Properties predicted by machine learning (not calculations):

| crystal | functional | remark | hole barrier [eV] |
|---|---|---|---|
| TiSb2 on top of CdZnTe2(001) | ML-r2SCAN with HSE06 band edges | this method failed a lab check | 0.73 |
| VCoSi on top of AlGaN2(10-10) | ML-r2SCAN with HSE06 band edges | this method failed a lab check | 2.50 |
| MoB on top of Ge(111) | ML-r2SCAN with HSE06 band edges | this method failed a lab check | 0.00 |
| RhGa on top of Si(110) | ML-r2SCAN with HSE06 band edges | this method failed a lab check | 0.50 |
| Lu5Si3 on GaN(0001) | ML-r2SCAN with HSE06 band edges | this method failed a lab check | 2.67 |
| VAu2 on top of 6H-SiC(0001) | ML-r2SCAN with HSE06 band edges | this method failed a lab check | 1.63 |
| AuPb2 on top of 4H-SiC(000-1) | ML-r2SCAN with HSE06 band edges | this method failed a lab check | 1.50 |
| TiSb on AlGaN2(000-1) | ML-r2SCAN with HSE06 band edges | this method failed a lab check | 2.91 |
| IrSn2 on Si(111), with segregated Se | ML-r2SCAN with HSE06 band edges | this method failed a lab check | 0.62 |
| InBi on AlGaN2(10-10) | ML-r2SCAN with HSE06 band edges | this method failed a lab check | 2.33 |
| Cr3Ga on top of Si(110) | ML-r2SCAN with HSE06 band edges | this method failed a lab check | 0.71 |
| Pt7Cu on AlGaN2(000-1) | ML-r2SCAN with HSE06 band edges | this method failed a lab check | 1.78 |